Values estimated by a neural network for real and hypothetical materials.

tetragonal BiMgSiS4 (space group No. 126), Zn_Si defect | ML-r2SCAN+rVV10 with HSE06 band edges (remark: further charges may be stable) | trap level Et − Ev (1−/0) 0.9 eV
orthorhombic Mg2(BO3)F (space group No. 62), S_F defect | ML-r2SCAN with HSE06 band edges (remark: further charges may be stable) | trap level Et − Ev (0/1+) 2.0 eV
monoclinic LaY5P6 (space group No. 12) | ML-r2SCAN meta-GGA | shear modulus of elasticity 60 GPa
orthorhombic Ga12HgP2H13 (space group No. 33) | ML-r2SCAN meta-GGA | shear modulus of elasticity 14 GPa
orthorhombic Sr2YNi2AlO7 (space group No. 46) | ML-HSE06 hybrid DFT | predicted band gap 3.1 eV
monoclinic Ag3PtBi4 (010) surface (space group No. 8) | ML-r2SCAN meta-GGA | surface energy σ 0.5 J m-2
orthorhombic CdSiSe2 (space group No. 62), Va_Cd⁰ defect, Cd-rich | ML-r2SCAN+rVV10 | defect formation energy 1.6 eV
AgGaGeS4 (space group I-4) | ML-r2SCAN meta-GGA | static relative permittivity 9
tetragonal Nb2TeSe8 (space group No. 97) | ML-r2SCAN+rVV10 | free-carrier plasma frequency 1.0 eV
amorphous SiO2-Al2O3-B2O3 (molar ratio 58.2:27:14.9) | ML-r2SCAN meta-GGA (remark: a learned potential made the glass) | static relative permittivity 4.9
Ge8Te7S (space group P-1), neutral Te vacancy, Te-rich | ML-r2SCAN+rVV10 | defect formation energy 1.9 eV
amorphous Co93Nb7 | ML-r2SCAN meta-GGA (remark: a learned potential made the glass) | mass density ρm 8.9 g cm⁻³
Ca2Mg2H5Rh2 (space group P21/c), (010) surface | ML-r2SCAN meta-GGA | work function 3.1 eV
Sc6Ta3Se8S2 (space group R-3m) | ML-r2SCAN+rVV10 | predicted band gap 0.0 eV
Mn (space group I-43m), dilute Ti solute | ML-r2SCAN meta-GGA | solution energy E_sol (elemental solute reference) -0.5 eV
tetragonal TaNb14Fe (space group No. 123) | ML-r2SCAN meta-GGA | free-carrier plasma frequency 6.1 eV
monoclinic LiCu2O4 (10-1) surface (space group No. 13) | ML-r2SCAN meta-GGA | surface energy σ 0.4 J m-2
junction between InxAl1−xP (x = 0.125) and AlxGa1−xP (x = 0.5625) grown on GaAs(001) | ML-HSE06 + spin-orbit coupling (remark: this method failed a lab check) | band offset VBM(first layer) − VBM(second layer) -0.2 eV
amorphous SiO2/HfO2 with a mixed-oxide dipole layer (50% Ti, 50% Sc) | ML-r2SCAN meta-GGA (remark: a learned potential made the glass; this method failed a lab check; the HfO2 is largely crystalline) | threshold voltage shift -0.07 V
Ag2InAlSe4 (space group I-4), Br on Se's site, in the growth that favours it most | ML-r2SCAN+rVV10 with HSE06 band edges (remark: further charges may be stable) | formation energy ΔEf with the Fermi level at the center of the bandgap 0.7 eV
monoclinic Ba7IrAu3 (space group No. 8) | ML-r2SCAN, quasi-harmonic to first order | r2SCAN-calculated average linear thermal expansivity at room temperature 16 ×10⁻⁶ K⁻¹
cubic La6GaSb (space group No. 200) | ML-r2SCAN meta-GGA | shear modulus of elasticity 20 GPa
hexagonal Hf2Nb6Fe11 (10-11) surface (space group No. 187) | ML-r2SCAN meta-GGA | surface energy σ 2.6 J m-2
junction between CdTe and Hg0.1875Cd0.8125S0.4375Te0.5625 grown on CdTe(001) | ML-HSE06 + spin-orbit coupling (remark: this method failed a lab check) | band offset CBM(second layer) − CBM(first layer) -0.6 eV
film of Ti3Pd on a-SiO2 | ML-r2SCAN meta-GGA (remark: a learned potential made the glass) | unrelaxed W_sep 2.7 J m-2
Pd3Ba on amorphous Al2O3 | ML-r2SCAN meta-GGA (remark: a learned potential made the glass; this method failed a lab check) | EWF 3.7 eV
Pd, Co in dilute solid solution | ML-r2SCAN meta-GGA | solution energy E_sol (elemental solute reference) -0.1 eV
tetragonal CuAl2PN4 (space group No. 121) | ML-r2SCAN meta-GGA | isotopically pure average lattice thermal conductivity at room temperature (r2SCAN, BTE) 40 W/(m·K)
Ca4Al6O12Se (space group I-43m) | ML-r2SCAN meta-GGA | static relative permittivity 8
Lu2PdAl (space group Fm-3m), (110) surface | ML-r2SCAN meta-GGA | work function 3.7 eV
amorphous WO3-Nb2O5-HfO2 (molar ratio 54.7:16.3:29.1) | ML-r2SCAN+rVV10 (remark: a learned potential made the glass) | mass density ρm 5.6 g cm⁻³
BaSb2O6 (space group P42/mnm) | ML-r2SCAN meta-GGA | isotopically pure average lattice thermal conductivity at room temperature (r2SCAN, BTE) 6 W/(m·K)